Surrogate-model predictions

polar orthorhombic HfO2, P_O-Sr_Hf pair; surrogate HSE06; neutral-state association energy 3.94 eV
low quartz (SiO2), Ag on Si's site next to a vacancy of O; ML-estimated HSE06 (remark: shallow levels aren't counted); +1/-1 level relative to the VBM 2.46 eV
alpha-Al2O3, Li occupying one Al site adjacent to I occupying one O site; ML-predicted HSE06 (remark: shallow levels aren't counted); position of the +3/+1 level above the VBM 0.91 eV
hafnon, HfSiO4, Mn on Si's site next to Si on Hf's site; ML-estimated HSE06 (remark: shallow levels aren't counted); ε(+3/+2) referenced to the valence band edge 0.18 eV
wurtzite GaN in P63mc, interstitial O atom directly beside Hf on the Ga sublattice; surrogate HSE06; binding energy evaluated at the valence band's top 0.22 eV
HfZrO4 in Pc, first-neighbour pair formed by the Co_i defect and the C-on-O substitution, an ordered alloy; ML-predicted HSE06; fixed-charge binding energy for C_O(-2) + Co_i(+1) → C_O–Co_i(-1) 1.13 eV
ZrO2, Nb_int with charge +4, tetragonal; surrogate r2SCAN; migration barrier 2.57 eV
β-Si3N4 in P63/m, oxygen on the nitrogen site next to rhenium replacing a silicon atom; surrogate HSE06 (remark: shallow levels aren't counted); ε(+2/+1) above the valence band maximum 1.68 eV
4H-SiC, Zr_Si-O_i pair; ML-HSE06 (remark: shallow levels aren't counted); +1/0 charge-state transition energy above the VBM 0.33 eV
GaP in F-43m, vacancy-mediated N diffusion, zinc-blende, on P's site, paired with a vacancy of P, charge -2; estimated r2SCAN; hopping barrier for long-range diffusion 2.85 eV
2H-WS2 in P63/mmc, Cl_S substitution next to a Mn interstitial; ML-estimated HSE06; stabilization energy of the pair in Cl_S(0) + Mn_i(0) → Cl_S–Mn_i(0) 0.58 eV
silicon, one Ge atom in place of a host Si atom in the first coordination shell of one Pt atom in place of a host Si atom; surrogate HSE06 (remark: shallow levels aren't counted); +2/+1 thermodynamic level (from VBM) 0.01 eV